Predictions of a model fitted to DFT for materials that may not exist (not simulated directly).

compound & symmetry & functional & result \\
\hline
trigonal Sn₄Si₂O₉ & P-3c1 & ML-HSE06 & high-frequency relative permittivity 4.26 \\
orthorhombic SrMoS₃ & Pnma & ML-HSE06 & high-frequency relative permittivity 10.0 \\
ZnBeS2 & Cm & ML-r2SCAN & high-frequency relative permittivity 5.18 \\
monoclinic C₈H₁₆N₆S₂ & C2/c & ML-r2SCAN & high-frequency dielectric constant ε∞ (r2SCAN) 2.88 \\
triclinic LaGaS₂O₉ & P-1 & ML-HSE06, on the structure from r2SCAN & high-frequency relative permittivity 2.82 \\
tetragonal NiFeGaS₄ & P4₁22 & ML-r2SCAN+U and HSE06 & high-frequency relative permittivity 9.8 \\
monoclinic CsScHf₃O₈ & Cm & ML-r2SCAN & high-frequency relative permittivity 3.71 \\
SrMoF6 & P312 & ML-r2SCAN+U+rVV10 and HSE06 & high-frequency relative permittivity 2.15 \\